Estimates for ideal, clean interfaces

When the interface between Tl(0001) and In$_{2}$O$_{3}$(11$\bar{2}$0) (corundum type) is calculated with ML-r²SCAN+rVV10 (remark: this method failed a lab check: a work of adhesion's change between two substrates), the work of separation W$_{sep}$ is 0.79 J/m2.
We ran ML-r²SCAN+rVV10 on P63mc CdS(10-10) on Pnma BaCu2S2(101) and found that its work of separation W$_{sep}$ is 1.07 J/m2.
When Pm-3m TiIr3(100) on Pbam Bi2Al4O9(010) is calculated with ML-r²SCAN+rVV10 (remark: this method failed a lab check: work of separation), the work of separation W$_{sep}$ is 1.29 J/m2.
We ran ML-r²SCAN+rVV10 on Er(0001) grown on Ca$_{5}$P$_{3}$O$_{12}$F(0001) (remark: this method failed a lab check: work of separation) and found that its work of separation W$_{sep}$ is 1.34 J/m2.